## trigonal Al1 Mn8 Ti3 [P3m1]
ML-r²SCAN results
ħω_p: 1.42 eV

## monoclinic Ag1 Co1 Te4 [C2/m]
ML-r²SCAN+rVV10 results
ħω_p: 3.20 eV

## monoclinic Ga3 Pd2 Sc2 [C2/m]
ML-r²SCAN results
ħω_p: 4.07 eV

## NbGe2RuPtRh [P2/m]
ML-r²SCAN results
ħω_p: 3.53 eV